# Machine-learning estimates for known or invented materials (not simulated directly)

Formula & Method & Remark & Result \\
\hline
β-In0.25Al0.75GaO3–β-Al1.25In0.25Ga0.5O3 heterointerface, (010) orientation, at the in-plane lattice constant of β-Al1.25Ga0.75O3 & an ML model of a dielectric-dependent hybrid + spin-orbit coupling & this method failed a lab check & hole barrier from β-Al0.75In0.25GaO3 into β-Al1.25In0.25Ga0.5O3 0.20 eV \\
β-Al0.25In0.5Ga1.25O3–β-In0.25Al0.75GaO3 heterointerface, (001) orientation, at the in-plane lattice constant of β-Ga2O3 & an ML model of a dielectric-dependent hybrid + spin-orbit coupling & this method failed a lab check & hole barrier from β-Al0.25In0.5Ga1.25O3 into β-Al0.75In0.25GaO3 0.22 eV \\
β-Al0.25In0.25Ga1.5O3–β-Ga1.75In0.25O3 heterointerface, (−201) orientation, at the in-plane lattice constant of β-Al1.5Ga0.5O3 & an ML model of a dielectric-dependent hybrid + spin-orbit coupling & this method failed a lab check & hole barrier from β-Al0.25In0.25Ga1.5O3 into β-In0.25Ga1.75O3 -0.02 eV \\
PbHfO3–Sr0.5Pb0.5Hf0.5Ge0.5O3 heterointerface, (001) orientation, at the in-plane lattice constant of BiInO3 & an ML model of a dielectric-dependent hybrid + spin-orbit coupling & this method failed a lab check & hole barrier from PbHfO3 into Sr0.5Pb0.5Hf0.5Ge0.5O3 0.21 eV \\
KNb0.75Ta0.25O3–SrGe0.25Ti0.75O3 heterointerface, (001) orientation, at the in-plane lattice constant of SrZr0.5Sn0.5O3 & an ML model of a dielectric-dependent hybrid + spin-orbit coupling & this method failed a lab check & hole barrier from KTa0.25Nb0.75O3 into SrTi0.75Ge0.25O3 -0.10 eV \\
PbTiO3–Ag0.5K0.5NbO3 heterointerface, (001) orientation, at the in-plane lattice constant of NdGaO3 & an ML model of a dielectric-dependent hybrid + spin-orbit coupling & this method failed a lab check & hole barrier from PbTiO3 into K0.5Ag0.5NbO3 0.62 eV \\
β-Al0.25In0.5Ga1.25O3–β-AlGa0.75In0.25O3 heterointerface, (001) orientation, at the in-plane lattice constant of β-Al0.75Ga1.25O3 & an ML model of a dielectric-dependent hybrid + spin-orbit coupling & this method failed a lab check & hole barrier from β-Al0.25In0.5Ga1.25O3 into β-AlIn0.25Ga0.75O3 0.37 eV \\
β-Al0.5In0.25Ga1.25O3/β-Al1.5In0.25Ga0.25O3 on β-Al1.25Ga0.75O3(001) & an ML model of a dielectric-dependent hybrid + spin-orbit coupling & this method failed a lab check & hole barrier from β-Al0.5In0.25Ga1.25O3 into β-Al1.5In0.25Ga0.25O3 0.37 eV \\